Surrogate-model predictions

| crystal | theory | work of separation per unit area [J m-2] |
|---|---|---|
| 4H-CdBr$_{2}$(0001) [4H polytype]/orthorhombic CsS(101) | ML-predicted r2SCAN+rVV10 | 0.19 |
| cubic TiRu(110)/CsCl-type TbZn(111) | ML-predicted r2SCAN+rVV10 | 3.24 |
| cubic HfW$_{2}$(110)/NaTl-type LiGa(110) | ML-predicted r2SCAN+rVV10 | 3.17 |
| P4/mmm FeNi(101) on P4/mmm MnIr(110) | ML-predicted r2SCAN+rVV10 | 4.36 |
| tetragonal AgGaS$_{2}$(110)/trigonal Tm$_{2}$O$_{2}$S(0001) | ML-predicted r2SCAN+rVV10 | 0.65 |
| cubic HfC(100)/α-Ga(001) | ML-predicted r2SCAN+rVV10 | 1.81 |
| TiO$_{2}$(100) (P4$_{2}$/mnm)/monoclinic LaNbO$_{4}$(010) | ML-predicted r2SCAN+rVV10 | 0.69 |
| Fm-3m SnTe(110) on P42/mnm MgF2(110) | ML-predicted r2SCAN+rVV10 | 0.39 |